Machine-learning estimates for possibly hypothetical materials (not calculations).

ML-HSE gives HgNiO14S4 (space group No. 2) an ion-clamped dielectric constant of 2.7.

ML-r2SCAN+U and HSE06 gives Al3FeMg2O8 (space group No. 4) an ion-clamped dielectric constant of 3.3.

ML-r²SCAN gives Sr12Gd2Ta3O21 (space group Cm) an ion-clamped dielectric constant of 4.4.

ML-r²SCAN predicts that Li3O4Os (space group No. 13) has an ion-clamped dielectric constant of 4.9.

ML-r²SCAN predicts that As3Hf2KO12 (space group No. 167) has an ion-clamped dielectric constant of 2.9.

ML-HSE gives P2S6Zr (space group No. 43) an ion-clamped dielectric constant of 4.6.

ML-r²SCAN predicts that Rb2TeSe4 (space group C2/m) has a clamped-ion permittivity ε∞ computed with the r2SCAN functional of 7.2.

ML-HSE06, on the structure from r2SCAN predicts that bismuth antimonate (space group No. 14) has an ion-clamped dielectric constant from the HSE06 hybrid functional of 4.8.

ML-HSE gives CaTiW(PO4)3 (space group Cc) an ion-clamped dielectric constant of 3.1.

ML-r²SCAN predicts that AlSbSeZn (space group No. 160) has a clamped-ion permittivity ε∞ computed with the r2SCAN functional of 8.

ML-r2SCAN+U gives Ba2BiO6V (space group No. 14) an ion-clamped dielectric constant of 5.5.

ML-PBE0 predicts that CaDy4O8Sr (space group No. 26) has an ion-clamped dielectric constant of 3.7.

ML-HSE predicts that Ba3Lu2MoO12SnTi (space group No. 7) has an ion-clamped dielectric constant of 4.8.

ML-r2SCAN and r2SCAN+rVV10 predicts that KP7 (space group Pbcm) has an ion-clamped dielectric constant of 6.4.

ML-r²SCAN gives FNbO (space group No. 2) an ion-clamped dielectric constant of 10.

ML-r2SCAN and r2SCAN+rVV10 gives S4TeZn5 (space group No. 156) an ion-clamped dielectric constant of 6.0.

ML-r2SCAN and HSE06 gives O8PdRa4Tc (space group No. 65) an ion-clamped dielectric constant of 4.9.

ML-HSE gives AuKS6 (space group No. 9) an ion-clamped dielectric constant of 4.7.

ML-r2SCAN+U gives BaSr8Ca18O27 (space group R-3m) an ion-clamped dielectric constant of 3.4.

ML-r²SCAN predicts that Li3Mn2Se6U (space group No. 12) has a clamped-ion permittivity ε∞ computed with the r2SCAN functional of 8.

ML-HSE gives Ca3CuPS7 (space group No. 173) an ion-clamped dielectric constant of 5.3.

ML-r²SCAN predicts that AlLi2Mg2O12P3 (space group No. 5) has an ion-clamped dielectric constant of 2.6.

ML-r²SCAN gives Sr2CuZn2P3 (space group P63/mmc) an ion-clamped dielectric constant of 10.

ML-r2SCAN and r2SCAN+rVV10 gives AgAlIn4Se8 (space group No. 111) an ion-clamped dielectric constant of 7.0.